* Re in P63/mmc, dilute solid solution of ruthenium: ML-r²SCAN ΔH_sol (elemental solute reference) -0.4 eV
* bct In, dilute solid solution of manganese: ML-r²SCAN ΔH_sol (elemental solute reference) 0.4 eV
* β-W, dilute solid solution of indium: ML-r²SCAN ΔH_sol (elemental solute reference) 1.9 eV
* β-Ca, dilute solid solution of manganese: ML-r²SCAN ΔH_sol (elemental solute reference) 0.7 eV